Estimated by a model fitted to DFT

Crystal	Method	Remark	Ideal work of separation [J/m2]
orthorhombic PdGe(011)/orthorhombic MgNb2O6(100)	ML-r2SCAN+rVV10	this method failed a lab check: work of separation	1.02
cubic NbN(100)/cubic Fe(100)	ML-r2SCAN+rVV10	-	2.79